{"compound": "Cs2ZnH4", "space_group": "Pnma", "method": "ML-r²SCAN", "conduction-band effective mass [m_e]": 0.79}
{"compound": "CsTlCaCl4", "space_group": "I4mm", "method": "ML-r2SCAN+rVV10", "conduction-band effective mass [m_e]": 0.93}
{"compound": "Ca5Ti2Sn3N10", "space_group": "P42/mnm", "method": "ML-r²SCAN", "conduction-band effective mass [m_e]": 0.56}
{"compound": "Ba3ZrV4O15", "space_group": "Cm", "method": "ML-r²SCAN", "conduction-band effective mass [m_e]": 3.4}